Y3MgIr4 (space group P4/mmm) / ML-r2SCAN / shear modulus: 58 GPa